Task: estimate the ML-r2SCAN result for S19Tb10 [P42/n].
Answer: electron effective mass m_e* along the c direction 0.73 m₀

Task: estimate the ML-r²SCAN+U+rVV10 result for PuF3 (plutonium(III) fluoride) [P63/mmc].
Answer: electron effective mass m_e* along the c direction 21.1 m₀

Task: estimate the ML-r2SCAN result for ordered Cd1.5Hg1.5IrF10 [R-3].
Answer: electron effective mass m_e* along the c direction 12.6 m₀

Q: What does ML-r2SCAN give for CaSn(SO4)3 [R3c]?
A: The electron effective mass m_e* along the c direction is 0.53 m₀.

Task: estimate the ML-r2SCAN result for BaCeN2 [R-3m].
Answer: electron effective mass m_e* along the c direction 0.93 m₀

Task: estimate the ML-r²SCAN+rVV10 result for Cs2SCl3 [Pnma].
Answer: electron effective mass m_e* along the c direction 12.7 m₀

Q: What does ML-r²SCAN+rVV10 give for C4H8CuS2O6 [P21/c]?
A: The electron effective mass m_e* along the c direction is 11.3 m₀.

Q: What does ML-r2SCAN give for MgBi2Mo6O14 [P4/ncc]?
A: The electron effective mass m_e* along the c direction is 5.1 m₀.

Q: What does ML-r²SCAN+rVV10 give for C28H20BaN8Se12 [C2]?
A: The electron effective mass m_e* along the c direction is 2.69 m₀.

Q: What does ML-r2SCAN give for AlIMnO6 [P-31c]?
A: The electron effective mass m_e* along the c direction is 0.64 m₀.

Task: estimate the ML-r2SCAN result for FrInO2 [I-42d].
Answer: electron effective mass m_e* along the c direction 0.31 m₀

Task: estimate the ML-r²SCAN+U result for CuO2Zn [R-3m].
Answer: electron effective mass m_e* along the c direction 1.86 m₀

Q: What does ML-r²SCAN+rVV10 give for Ba8Br4PSb3 [R-3m]?
A: The electron effective mass m_e* along the c direction is 0.42 m₀.

Task: estimate the ML-r²SCAN+rVV10 result for GaInTe3 [Cm].
Answer: electron effective mass m_e* along the c direction 0.261 m₀

Q: What does ML-r²SCAN+rVV10 give for BaGa2Te2S2 [Cccm]?
A: The electron effective mass m_e* along the c direction is 0.37 m₀.

Q: What does ML-r²SCAN+rVV10 give for Ca2ZnSnSe5 [Cmc21]?
A: The electron effective mass m_e* along the c direction is 0.30 m₀.